| formula | symmetry | case | functional | surface energy [J/m2] |
|---|---|---|---|---|
| Ba2Al2O5 | Ima2 | (231) surface | ML-r2SCAN+rVV10 | 1.1 |
| Sr3Bi2O | Pbam | (021) surface | ML-DFT-r2SCAN | 0.6 |
| Sc12Al7Si2Ni16 | Fm-3m | (311) surface | ML-DFT-r2SCAN | 1.8 |
| cubic SrSiNiPbO<sub>6</sub> | No. 221 | (2 1 0) surface | ML-r2SCAN+rVV10 | 1.3 |
| ScNb2Al4 | I4/mmm | (110) surface | ML-DFT-PBEsol | 2.0 |
| cubic HfRh<sub>3</sub>Be | No. 221 | (2 2 1) surface | ML-r2SCAN+rVV10 | 2.9 |
| rhombohedral HfGeCl<sub>6</sub> | No. 146 | (10-11) surface | ML-r2SCAN+D4 | 0.1 |
| triclinic Cs<sub>9</sub>Li<sub>3</sub>Mg<sub>8</sub>Zn<sub>4</sub>As<sub>12</sub> | No. 1 | (1 -1 0) surface | ML-DFT-r2SCAN | 0.4 |
| orthorhombic Zr<sub>5</sub>As<sub>4</sub>Ge | No. 51 | (1 0 0) surface | ML-DFT-r2SCAN | 1.0 |
| Ti37N38 | R-3 | (01-12) surface | ML-DFT-r2SCAN | 1.6 |
| monoclinic Na<sub>3</sub>AlO<sub>3</sub> | No. 14 | (1 1 -1) surface | ML-r2SCAN+rVV10 | 0.9 |
| monoclinic C<sub>6</sub>H<sub>8</sub>KNO<sub>4</sub> | No. 15 | (1 0 2) surface | ML-DFT-r2SCAN | 0.1 |
| hexagonal ordered TiTe<sub>0.5</sub>S<sub>0.5</sub> | No. 187 | (11-20) surface | ML-DFT-r2SCAN | 1.0 |
| triclinic Cr<sub>9</sub>O<sub>23</sub>F<sub>8</sub> | No. 1 | (0 0 1) surface | ML-r2SCAN+U+rVV10 | 0.1 |
| tetragonal Ti<sub>6</sub>AlV<sub>4</sub>AsC<sub>5</sub> | No. 139 | (0 0 1) surface | ML-DFT-r2SCAN | 1.3 |
| triclinic BaNi<sub>2</sub>(AsO<sub>4</sub>)<sub>2</sub> | No. 2 | (0 1 0) surface | ML-r2SCAN+U | 0.6 |
| orthorhombic MnPd<sub>14</sub>Zn | No. 38 | (1 0 0) surface | ML-DFT-r2SCAN | 1.7 |
| orthorhombic Sc<sub>3</sub>P<sub>7</sub> | No. 65 | (1 5 1) surface | ML-DFT-r2SCAN | 0.7 |
| cubic CoRhBe<sub>2</sub> | No. 225 | (3 3 1) surface | ML-DFT-r2SCAN | 2.6 |
| AuZrGa5 | P4/mmm | (102) surface | ML-DFT-r2SCAN | 0.7 |
| AsS4 | P4/mcc | (210) surface | ML-r2SCAN+rVV10 | 0.1 |
| hexagonal GaHgTe<sub>6</sub> | No. 191 | (20-21) surface | ML-DFT-PBEsol | 0.2 |
| orthorhombic Tb<sub>7</sub>HfS<sub>12</sub> | No. 58 | (1 0 0) surface | ML-DFT-r2SCAN | 0.8 |
| hexagonal TmGaO<sub>3</sub> | No. 185 | (11-20) surface | ML-DFT-r2SCAN | 1.1 |
| rhombohedral Sc<sub>4</sub>Ni<sub>2</sub>ZnGa | No. 166 | (0001) surface | ML-DFT-r2SCAN | 1.5 |
| trigonal Re<sub>5</sub>Ag<sub>2</sub>Ru<sub>3</sub> | No. 164 | (0001) surface | ML-DFT-r2SCAN | 1.0 |
| tetragonal Ni<sub>3</sub>Pt<sub>5</sub> | No. 123 | (1 0 0) surface | ML-DFT-r2SCAN | 2.1 |
| orthorhombic TaCrCo<sub>2</sub>B<sub>2</sub> | No. 31 | (1 1 0) surface | ML-DFT-r2SCAN | 3.3 |
| rhombohedral ScZr<sub>4</sub>Te<sub>8</sub> | No. 166 | (11-20) surface | ML-DFT-PBEsol | 0.5 |
| hexagonal CaZn<sub>5</sub> | No. 191 | (0001) surface | ML-DFT-r2SCAN | 1.1 |
| monoclinic Ba<sub>5</sub>Rh<sub>2</sub>Zn<sub>5</sub> | No. 12 | (1 1 3) surface | ML-DFT-r2SCAN | 0.5 |
| monoclinic Mg<sub>2</sub>PtAu | No. 12 | (3 1 -1) surface | ML-DFT-r2SCAN | 1.1 |